K2PbFe2O6 (C2/m) by ML-r2SCAN -> mean lattice thermal conductivity with one isotope of each element at 300 K by the Boltzmann equation in r2SCAN 5 W/(m K)
PrSnBO5 (P3_1), 300 K by ML-r2SCAN -> isotopically pure lattice thermal conductivity 3.2 W/(m K)
CaMn2V3P2O14 (I-4), 300 K by ML-r2SCAN+U -> isotopically pure lattice thermal conductivity 2.3 W/(m K)
Cs2LiPr(BO3)2 (Pbcm), 300 K by ML-r2SCAN -> isotopically pure lattice thermal conductivity 1.0 W/(m K)
FrLu3F10 (P3m1), 300 K by ML-r2SCAN -> isotopically pure lattice thermal conductivity 1.6 W/(m K)
Zr3Nb3Bi6Ir2Rh4 (C2), at 300 K by ML-r2SCAN -> isotopically pure lattice thermal conductivity 7 W/(m K)
Co2P2O7·2H2O (P2_1/c), 300 K by ML-r2SCAN+U -> isotopically pure lattice thermal conductivity 3.1 W/(m K)
Mg4Al2Cu2TeSe7 (R-3m), temperature: 300 by ML-r2SCAN -> mean lattice thermal conductivity with one isotope of each element at 300 K by the Boltzmann equation in r2SCAN 2.6 W/(m K)
Cs6BrCl5 (C2/m) by ML-r2SCAN+rVV10 -> mean lattice thermal conductivity with one isotope of each element at 300 K by the Boltzmann equation in r2SCAN 0.8 W/(m K)
Cu4GaAl7O16 (P2/m), 300 K by ML-r2SCAN+U -> isotopically pure lattice thermal conductivity 8 W/(m K)
Cs2Be3Tl4S10 (P-42_1m), 300 K by ML-r2SCAN -> isotopically pure lattice thermal conductivity 0.5 W/(m K)
Ce3N4 (I-43d) by ML-r2SCAN+rVV10 -> mean lattice thermal conductivity with one isotope of each element at 300 K by the Boltzmann equation in r2SCAN 7 W/(m K)
BiAl3O6 (P21/c), at 300 K by ML-r2SCAN -> isotopically pure lattice thermal conductivity 5 W/(m K)
Sm4O4Se3 (P6_1), 300 K by ML-r2SCAN -> isotopically pure lattice thermal conductivity 4 W/(m K)
Tl2WCl6 (I4/mmm), 300 K by ML-r2SCAN+U -> isotopically pure lattice thermal conductivity 0.4 W/(m K)
Cs4TiGeP4 (I222), temperature: 300 by ML-r2SCAN -> mean lattice thermal conductivity with one isotope of each element at 300 K by the Boltzmann equation in r2SCAN 0.7 W/(m K)